Task: estimate the ML-HSE06 + SOC result for GaAs/Al0.6875Ga0.3125As0.625P0.375, (110) orientation, at the in-plane lattice constant of GaAs (remark: this method failed a lab check).
Answer: valence band offset (first layer relative to the second layer) 0.52 eV

Task: estimate the ML-HSE06 + SOC result for ZnS0.125Te0.875/Al0.375Ga0.625Sb on In0.5Ga0.5P0.5Sb0.5(001) (remark: this method failed a lab check).
Answer: valence band offset (first layer relative to the second layer) -0.77 eV

Task: estimate the ML-HSE06 + SOC result for Al0.0625Ga0.9375As0.5625Sb0.4375/In0.1875Al0.8125As on InP(001) (remark: this method failed a lab check).
Answer: valence band offset (first layer relative to the second layer) 0.70 eV

Q: What does ML-HSE06 + SOC give for ZnSe/GaAs1−xPx (x = 0.1875), (001) orientation, at the in-plane lattice constant of In0.25Ga0.75As (remark: this method failed a lab check)?
A: The valence band offset (first layer relative to the second layer) is -0.86 eV.

Task: estimate the ML-HSE06 + SOC result for InxGa1−xAs (x = 0.75)/GaAs1−xSbx (x = 0.375), (001) orientation, at the in-plane lattice constant of ZnTe (remark: this method failed a lab check).
Answer: valence band offset (first layer relative to the second layer) -0.37 eV

Task: estimate the ML-HSE06 + SOC result for Ge/InxAl1−xP (x = 0.625), (001) orientation, at the in-plane lattice constant of Si0.5Ge0.5 (remark: this method failed a lab check).
Answer: valence band offset (first layer relative to the second layer) 1.15 eV

Q: What does ML-HSE06 + SOC give for ZnS/ZnS1−xTex (x = 0.5), (001) orientation, at the in-plane lattice constant of AlAs (remark: this method failed a lab check)?
A: The valence band offset (first layer relative to the second layer) is -0.96 eV.

Q: What does ML-HSE06 + SOC give for InAs1−xPx (x = 0.875)/In0.625Al0.375As0.75P0.25, (001) orientation, at the in-plane lattice constant of InAs (remark: this method failed a lab check)?
A: The valence band offset (first layer relative to the second layer) is -0.09 eV.

Task: estimate the ML-HSE06 + SOC result for InxGa1−xAs (x = 0.3125)/In0.8125Al0.1875As0.875P0.125, (110) orientation, at the in-plane lattice constant of InP (remark: this method failed a lab check).
Answer: valence band offset (first layer relative to the second layer) 0.10 eV

Q: What does ML-HSE06 + SOC give for Ge1−xSnx (x = 0.125)/Si1−xGex (x = 0.125), (001) orientation, at the in-plane lattice constant of Si0.71875Ge0.28125 (remark: this method failed a lab check)?
A: The valence band offset (first layer relative to the second layer) is 1.10 eV.

Q: What does ML-HSE06 + SOC give for AlAs/Al0.75Ga0.25As0.875P0.125, (001) orientation, at the in-plane lattice constant of GaAs (remark: this method failed a lab check)?
A: The valence band offset (first layer relative to the second layer) is -0.10 eV.

Q: What does ML-HSE06 + SOC give for AlAs1−xSbx (x = 0.25)/In0.8125Ga0.1875As0.3125P0.6875, (001) orientation, at the in-plane lattice constant of InP (remark: this method failed a lab check)?
A: The valence band offset (first layer relative to the second layer) is 0.12 eV.

Q: What does ML-HSE06 + SOC give for AlxGa1−xAs (x = 0.25)/Al0.5Ga0.5As0.9375P0.0625, (110) orientation, at the in-plane lattice constant of In0.3125Al0.6875As (remark: this method failed a lab check)?
A: The valence band offset (first layer relative to the second layer) is 0.15 eV.

Q: What does ML-HSE06 + SOC give for InxGa1−xAs (x = 0.25)/In0.8125Al0.1875As0.125P0.875, (001) orientation, at the in-plane lattice constant of GaP (remark: this method failed a lab check)?
A: The valence band offset (first layer relative to the second layer) is 0.49 eV.

Task: estimate the ML-HSE06 + SOC result for In0.5Ga0.5As0.9375Sb0.0625/In0.25Al0.125Ga0.625As0.5Sb0.5 on InP(001) (remark: this method failed a lab check).
Answer: valence band offset (first layer relative to the second layer) -0.33 eV

Q: What does ML-HSE06 + SOC give for InxAl1−xAs (x = 0.6875)/Al0.25Ga0.75As0.75Sb0.25, (001) orientation, at the in-plane lattice constant of GaAs (remark: this method failed a lab check)?
A: The valence band offset (first layer relative to the second layer) is -0.19 eV.

Q: What does ML-HSE06 + SOC give for AlAs0.1875Sb0.8125/In0.3125Ga0.6875As0.5Sb0.5 on CdSe(001) (remark: this method failed a lab check)?
A: The valence band offset (first layer relative to the second layer) is -0.31 eV.

Q: What does ML-HSE06 + SOC give for Si1−xGex (x = 0.78125)/AlxGa1−xAs (x = 0.6875), (110) orientation, at the in-plane lattice constant of GaAs (remark: this method failed a lab check)?
A: The valence band offset (first layer relative to the second layer) is 0.88 eV.

Q: What does ML-HSE06 + SOC give for InxGa1−xAs (x = 0.6875)/CdSe, (001) orientation, at the in-plane lattice constant of ZnS0.0625Te0.9375 (remark: this method failed a lab check)?
A: The valence band offset (first layer relative to the second layer) is 0.80 eV.

Q: What does ML-HSE06 + SOC give for AlAs/In0.25Al0.125Ga0.625As on GaAs(110) (remark: this method failed a lab check)?
A: The valence band offset (first layer relative to the second layer) is -0.63 eV.

Task: estimate the ML-HSE06 + SOC result for In0.875Ga0.125As/AlAs0.5Sb0.5 on InP(001) (remark: this method failed a lab check).
Answer: valence band offset (first layer relative to the second layer) 0.14 eV

Task: estimate the ML-HSE06 + SOC result for InAs1−xSbx (x = 0.1875)/GaAs1−xSbx (x = 0.5625), (001) orientation, at the in-plane lattice constant of GaP0.125Sb0.875 (remark: this method failed a lab check).
Answer: valence band offset (first layer relative to the second layer) -0.16 eV

Task: estimate the ML-HSE06 + SOC result for In0.5625Al0.1875Ga0.25As0.8125P0.1875/InxGa1−xP (x = 0.125), (110) orientation, at the in-plane lattice constant of Ge (remark: this method failed a lab check).
Answer: valence band offset (first layer relative to the second layer) 0.42 eV

Task: estimate the ML-HSE06 + SOC result for InxGa1−xP (x = 0.25)/ZnxCd1−xS (x = 0.6875), (001) orientation, at the in-plane lattice constant of GaSb (remark: this method failed a lab check).
Answer: valence band offset (first layer relative to the second layer) 0.87 eV